Panel (b): LuAg5, room-temperature ML-estimated enthalpy of formation from the elements -0.16 eV/atom.

Li3GaO is associated with an ML-estimated Debye temperature of 420 K.

Actually the ML-estimated electronic dielectric constant of V2.06S2.4Sn0.6 is 13.0.

Among its properties, KNa0.1Li2.9PbO4 has an ML-estimated band gap of 3.18 electron volts.

For the model, SrMoS4 gets an ML-estimated highest phonon frequency of 60.3 meV.

For the model, GaMgRbSe3 gets an ML-estimated band gap of 3.1 eV.

Furthermore, Li2SiF6 (Fm-3m) exhibits an ML-estimated formation energy of -3.39 eV per atom.

For the model, ZnAg2GeTe4 gets an ML-estimated volume per atom of 31 Å³.